{"compound": "Ba6Ti3Au", "space_group": "P2_1/m", "system": "(Ti_Au + Au_Ti) defect complex, charge: 0", "method": "ML-r²SCAN", "antisite pair formation energy (nearby sites) [eV]": 0.89}
{"compound": "Ba3Sr6Ca2LaAu4", "space_group": "R3m", "method": "ML-r²SCAN", "plasma frequency [eV]": 1.71}
{"compound": "Ti (0001)/NaTaO3 (010) (orthorhombic perovskite type) interface", "method": "ML-r2SCAN+rVV10 with HSE06 band edges", "φBn [eV]": 0.07}
{"compound": "AgBiHfTe4", "space_group": "P1", "method": "ML-r²SCAN", "shear elastic modulus [GPa]": 14.8}
{"compound": "Ba2Rh3Sn5", "space_group": "Ibam", "method": "ML-r²SCAN", "plasma frequency [eV]": 2.46}
{"compound": "Sr2SnV2O8", "space_group": "R3m", "method": "ML-HSE", "estimated E_gap [eV]": 3.87}
{"compound": "lithium nitridotungstate", "space_group": "P6_3mc", "system": "neutral N-site vacancy (V_N), N-rich", "method": "ML-r²SCAN", "formation enthalpy [eV]": 4.21}
{"compound": "PtSc2S4", "space_group": "Immm", "method": "ML-r²SCAN", "bulk resistivity at room temperature [μΩ cm]": 44.7}